Surrogate-model predictions

| Formula | Space group | System | Method | Remark | Result |
|---|---|---|---|---|---|
| wurtzite AlN | P63mc | As on N's site next to Ge on Al's site | ML-predicted HSE06 | shallow levels aren't counted | E(+2/+1) - E_VBM 0.55 eV |
| CdTe | - | migration of the Cl interstitial, +3 charge state | surrogate HSE06 | - | migration barrier 1.06 eV |